These calculated values have been blurred a little, so none is exact.

Question: For an arsenic monovacancy in cubic GaAs (remark: v_As can rearrange into a lower defect), what is the charge-state transition level (3+/+) referenced to the VBM in approximate r2SCAN meta-GGA? Answer: -0.59 eV.
The approximate r2SCAN meta-GGA charge-state transition level (2-/3-) referenced to the VBM for a defect pair of a substitutional magnesium impurity at the silicon site and a substitutional aluminum impurity at the silicon site in alpha-quartz SiO2 (P3_221, no. 154) (remark: Al_Si–Mg_Si(-3) may not be converged) is 3.91 eV.
According to approximate HSE06 hybrid DFT, the charge-state transition level (4-/5-) referenced to the VBM for a defect pair of a substitutional zirconium impurity at the hafnium site and a substitutional tantalum impurity at the hafnium site in HfO2 (Pca2_1, no. 29) (remark: some electrons of Ta_Hf–Zr_Hf(-4) may be the host's own; some electrons of Ta_Hf–Zr_Hf(-5) may be the host's own; Ta_Hf–Zr_Hf(-5) may not be converged) equals about 5.5 eV.
The approximate r2SCAN meta-GGA result for the charge-state transition level (-/3-) referenced to the VBM of a defect pair of a cadmium monovacancy and a substitutional sodium impurity at the cadmium site in zinc-blende CdTe is about 0.5 eV.
For Li on Be's site next to a vacancy of O in wurtzite BeO (P63mc) (remark: Li_Be–v_O(-3) is lower with its parts further apart; some electrons of Li_Be–v_O(-4) may be the host's own; Li_Be–v_O(-4) has rearranged away from the named sites; Li_Be–v_O(-4) may not be converged), approximate PBE0 gives the charge-state transition level (3-/4-) referenced to the VBM as 10.33 eV.
The charge-state transition level (-/2-) referenced to the VBM for a defect pair of a substitutional vanadium impurity at the silicon site and a substitutional scandium impurity at the silicon site in 4H-SiC (P6_3mc, no. 186), according to approximate r2SCAN meta-GGA, is 2.47 eV.
For a defect pair of a zinc monovacancy and a substitutional aluminum impurity at the zinc site in wurtzite ZnO, the approximate HSE06 hybrid DFT charge-state transition level (+/0) referenced to the VBM is 0.5 eV.
